Neural-network predictions.

* HfAuFe2 [P4/mmm, No. 123]: ML-r²SCAN bulk modulus 154 GPa
* Tm6Hg3As4Au6S21 [P-1, No. 2]: ML-r²SCAN mean electron mass 0.70 electron masses